Wherever a method is named below, the value is a machine-learned estimate of what it would give, not a calculation or measurement. Some random noise has been added.

When W on Si's site next to interstitial Nb in ZrSiO4 (I41/amd) is treated with ML-estimated HSE06 hybrid DFT, the pairing energy (energy released on pairing) for neutral defects is 4.13 eV.
For Si on O's site next to interstitial Ti in InGaZnO4 (P2/m, an ordered alloy), the E_b (positive means attraction) for neutral defects at the ML-estimated HSE06 hybrid DFT level of theory is about 1.8 eV.
Here the pair binding energy for neutral defects (> 0 is attractive) for As on O's site next to interstitial Nb in alpha-quartz GeO2 (P3121) is given by ML-estimated HSE06 hybrid DFT as 3.10 eV.
The ML-estimated HSE06 hybrid DFT binding energy for neutral defects (energy cost of separating the pair) for Co on Ga's site next to Pd on Ga's site in wurtzite GaN (P63mc) is about 1.5 eV.
The ML-estimated HSE06 hybrid DFT value of the binding energy (positive if they attract) (between neutral defects) for the vacancy–oxygen complex (VAs–OAs) in GaAs is 1.54 eV.
For reference, the ML-estimated HSE06 hybrid DFT Eb (isolated defects minus complex) for neutral pair from neutral constituents for a C–vacancy defect pair (C_i–V_Y) in cubic yttrium oxide (Ia-3) is 6.4 eV.
The ML-estimated HSE06 hybrid DFT result for the binding energy of the complex (positive = bound) for neutral pair from neutral constituents of C_Hf-V_O in hafnon (hafnium orthosilicate) is 1.3 eV.
Density functional theory with ML-estimated HSE06 hybrid DFT puts the binding energy for neutral defects (positive = bound) for a defect pair of a Te-on-O substitution and a Mo interstitial defect in hafnium(IV) oxide (HfO2) (Pca21) at 0.93 eV.
Using ML-estimated HSE06 hybrid DFT, we find that the binding energy (positive if they attract) (between neutral defects) for interstitial Cl next to interstitial Ru in 2H-WSe2 (P63/mmc) is 1.5 eV.
We report the ML-estimated HSE06 hybrid DFT binding energy (positive if they attract) (between neutral defects) for the W-As pair (WZr–AsO) in baddeleyite (zirconia) as 1.4 eV.
Method: ML-estimated HSE06 hybrid DFT; property: complex binding energy for neutral defects (isolated defects minus complex); structure: interstitial vanadium complexed with silicon replacing nitrogen in 2H-AlN; value: 5.81 eV.
Applied to S incorporated on the O sublattice adjacent to Ag at an interstitial site (S_{O}–Ag_{i}) in alpha-alumina, ML-estimated HSE06 hybrid DFT gives the binding energy (positive if they attract) (between neutral defects) as about 0.4 eV.
The ML-estimated HSE06 hybrid DFT association energy (neutral pair from neutral constituents, energy released on pairing) for an arsenic–strontium defect pair (AsN–SrGa) in gallium(III) nitride is about 0.3 eV.
If you need the binding energy of the complex (neutral pair from neutral constituents, positive if bound) for the In-H pair (In_Ge–H_i) in α-quartz GeO2, ML-estimated HSE06 hybrid DFT gives about 4.26 eV.
